largely disordered WMo on amorphous Al2O3
functional: ML-r2SCAN meta-GGA
remark: a learned potential made the glass
unrelaxed work of adhesion: 2.39 J/m^2

crystalline W3ScN4 on amorphous HfO2 with 4.5 O/nm² between them
functional: ML-r2SCAN meta-GGA
remark: a learned potential made the glass
unrelaxed work of adhesion: 4.53 J/m^2